Surrogate-model predictions

Compound & Space group & Case & Functional & Remark & Result \\
\hline
HfO2 (hafnium dioxide) & Pca2_1 & (Si_O + Mn_Hf) complex & ML-predicted HSE06 & shallow levels aren't counted & (2−/3−) charge transition level above the VBM 3.99 eV \\
HfZrO4 (hafnium zirconate) & Pc & (Co_i + C_Hf) complex, an ordered alloy & ML-predicted HSE06 & shallow levels aren't counted & (1−/2−) charge transition level above the VBM 4.42 eV \\